Task: estimate the ML-HSE06 hybrid DFT result for As3 Gd7 O18 [P21/c].
Answer: estimated band-gap energy 5.36 eV

Task: estimate the ML-HSE06 hybrid DFT result for O4 Rb4 W1 [P-1].
Answer: estimated band-gap energy 1.33 eV

Q: What does ML-HSE06 hybrid DFT give for In2 Sb1 Te1 [I41/amd]?
A: The estimated band-gap energy is 0.00 eV.

Q: What does ML-HSE06 hybrid DFT give for Cs1 O3 Rb1 Sn1 [Pnma]?
A: The estimated band-gap energy is 4.03 eV.

Q: What does ML-HSE06 hybrid DFT give for Cs3Na(SeO3)2 [P4]?
A: The estimated band-gap energy is 5.64 eV.

Task: estimate the ML-HSE06 hybrid DFT result for Cu3 Rb1 S5 Tm2 [Cmcm] (remark: 4f levels left out).
Answer: estimated band-gap energy 2.47 eV

Task: estimate the ML-HSE06 hybrid DFT result for Ag3 Gd2 O13 Pt2 Ti2 Tl1 [C2/m].
Answer: estimated band-gap energy 2.33 eV

Task: estimate the ML-HSE06 hybrid DFT result for C18 F26 [P-1].
Answer: estimated band-gap energy 4.86 eV

Task: estimate the ML-HSE06 hybrid DFT result for Be2 Ca3 O23 Sr3 Ta6 [C2].
Answer: estimated band-gap energy 4.85 eV

Q: What does ML-HSE06 hybrid DFT give for BaPbBi4NiHfSi12O36 [P312]?
A: The estimated band-gap energy is 2.96 eV.

Q: What does ML-HSE06 hybrid DFT give for Cl4 F4 H30 O2 Te16 Zr1 [P-1]?
A: The estimated band-gap energy is 1.04 eV.

Task: estimate the ML-HSE06 hybrid DFT result for NaLiAlTePS4 [P21/m].
Answer: estimated band-gap energy 2.53 eV

Q: What does ML-HSE06 hybrid DFT give for C12H12CuN2O7S [P-1]?
A: The estimated band-gap energy is 3.62 eV.

Q: What does ML-HSE06 hybrid DFT give for Ba1 Co1 F6 Zn1 [C2/c]?
A: The estimated band-gap energy is 4.99 eV.

Task: estimate the ML-HSE06 hybrid DFT result for B4 Mn1 O8 [P21/c].
Answer: estimated band-gap energy 2.65 eV

Task: estimate the ML-HSE06 hybrid DFT result for F6 Mg1 Nb1 [C2/m].
Answer: estimated band-gap energy 2.41 eV

Task: estimate the ML-HSE06 hybrid DFT result for BaMg7Cu2Sn2Te11S [Cm].
Answer: estimated band-gap energy 1.29 eV

Task: estimate the ML-HSEsol result for C1 K3 La1 Na1 O3 S1 [P3].
Answer: estimated band-gap energy 2.27 eV

Q: What does ML-HSE06 hybrid DFT give for TlFeO(CO3) [P21/c]?
A: The estimated band-gap energy is 3.07 eV.

Q: What does ML-GW (G0W0@r²SCAN) give for Ag3PS3 [C2/c]?
A: The estimated band-gap energy is 2.50 eV.

Q: What does ML-HSE06 hybrid DFT give for HfSc12Sb7Se9 [Cm]?
A: The estimated band-gap energy is 0.00 eV.

Q: What does ML-DD-RSH-CAM with spin-orbit coupling give for Tl5ICl8 [I-4]?
A: The estimated band-gap energy is 2.66 eV.

Task: estimate the ML-G0W0 with spin-orbit coupling result for Al1 Ga1 O12 Rh6 [P1].
Answer: estimated band-gap energy 2.01 eV

Q: What does ML-HSE06 hybrid DFT give for H10C7Cl2O8F2 [P-1]?
A: The estimated band-gap energy is 4.36 eV.

Task: estimate the ML-HSE06 hybrid DFT result for Ba1 Sr2 Ta2 Te8 [R-3m].
Answer: estimated band-gap energy 1.22 eV

Task: estimate the ML-DD-r²SCANH result for Na1 S2 Sm1 [R-3m] (remark: 4f levels left out).
Answer: estimated band-gap energy 3.74 eV

Task: estimate the ML-HSE06 hybrid DFT result for Al1 Cu1 In2 Ni4 Te10 [Pmn21].
Answer: estimated band-gap energy 0.00 eV

Task: estimate the ML-HSE06 hybrid DFT result for Ag1 Ga1 Hg2 S2 Te2 [Cm].
Answer: estimated band-gap energy 0.40 eV

Task: estimate the ML-HSE06 hybrid DFT result for Hg1 Se1 Si1 [P-1].
Answer: estimated band-gap energy 0.00 eV

Task: estimate the ML-HSE06 hybrid DFT result for Ga8 O20 Sc6 Zn3 [P-1].
Answer: estimated band-gap energy 3.20 eV

Q: What does ML-HSE06 hybrid DFT give for TlCuPaTe3 [Cmcm]?
A: The estimated band-gap energy is 1.72 eV.

Q: What does ML-HSE06 hybrid DFT give for Br4 Cs1 O1 W1 [C2]?
A: The estimated band-gap energy is 1.70 eV.